Estimates for ideal, clean interfaces

| Compound | Method | Remark | Work of separation [J/m²] |
|---|---|---|---|
| P6/mmm YSi2(10-10) on R-3m MoB2(01-12) | surrogate r²SCAN+rVV10 | - | 2.87 |
| Fm-3m LuS(100) on I-42m Ag2ZnSnS4(110) | surrogate r²SCAN+rVV10 | this method failed a lab check: work of separation | 1.78 |
| P-6m2 MoC(10-10) on Pnma CaSnO3(010) | surrogate r²SCAN+rVV10 | this method failed a lab check: work of separation | 2.29 |
| Pnma Pt3Ge2(101) on P21/c La2SiO5(100) | surrogate r²SCAN+rVV10 | this method failed a lab check: work of separation | 1.06 |
| Ir(001) on Ta-ended Ta2N(10−11) (ε-Fe2N structure) | surrogate r²SCAN+rVV10 | this method has passed no lab check, and failed one on pairs that react | 6.15 |
| bcc W (110)/tetragonal Sr₂ZnN₂ (001) interface | surrogate r²SCAN+rVV10 | this method failed a lab check: work of separation | 1.1 |
| TaN (10-10) [P-6m2]/hexagonal TaB₂ (10-11) interface | surrogate r²SCAN+rVV10 | - | 1.93 |
| P-62m Pd2Ge(10-10) on P4/mmm NbRu(111) | surrogate r²SCAN+rVV10 | - | 3.87 |
| Fm-3m Co2MnGe(110) on Immm Sr2PdO3(001) | surrogate r²SCAN+rVV10 | this method failed a lab check: work of separation | 1.31 |
| cubic LaRh₂ (110)/AlB2-type ThNi₂ (10-10) interface | surrogate r²SCAN+rVV10 | - | 3.96 |
| CsCl-type TmTl (111)/hexagonal Ru (10-11) interface | surrogate r²SCAN+rVV10 | - | 3.45 |
| I-42d CuInS2(110) on R-3m RbLaO2(10-14) | surrogate r²SCAN+rVV10 | - | 0.75 |
| interface between Cu (111) and ZrO₂ (110) (polar orthorhombic hafnia type) | surrogate r²SCAN+rVV10 | this method failed a lab check: a work of adhesion's change between two substrates | 1.29 |
| Pm-3m RuAl(111) on P-3m1 Ta2C(0001) | surrogate r²SCAN+rVV10 | - | 5.38 |
| P6/mmm YGa2(11-20) on Fm-3m Au(100) | surrogate r²SCAN+rVV10 | - | 2.6 |
| interface between RuAl (110) and wurtzite-type GaN (10−10) | surrogate r²SCAN+rVV10 | this method failed its lab check | 2.41 |
| P42/ncm AuBr(001) on Fm-3m KI(110) | surrogate r²SCAN+rVV10 | - | 0.15 |
| cubic ZrMo₂ (110)/tetragonal TiAl₃ (112) interface | surrogate r²SCAN+rVV10 | - | 3.71 |
| hexagonal Ta₂GaC (0001)/hexagonal AlN (0001)B interface | surrogate r²SCAN+rVV10 | this method failed a lab check: work of separation | 4.29 |
| MAX-phase Ti₂AlN (0001)/cubic LaSb (100) interface | surrogate r²SCAN+rVV10 | - | 2.38 |
| δ-NbN (100)/rhombohedral Bi₂Te₂Se (0001) interface | surrogate r²SCAN+rVV10 | this method failed a lab check: work of separation | 0.78 |
| interface between Zn (0001) and scheelite-type BaWO₄ (101) | surrogate r²SCAN+rVV10 | this method failed a lab check: a work of adhesion's change between two substrates | 0.36 |
| orthorhombic Sb₂Se₃ (100)/orthorhombic SrZrO₃ (001) interface | surrogate r²SCAN+rVV10 | - | 0.57 |
| L12 ThRh₃ (110)/tetragonal CuInSe₂ (110) interface | surrogate r²SCAN+rVV10 | this method failed a lab check: work of separation | 2.66 |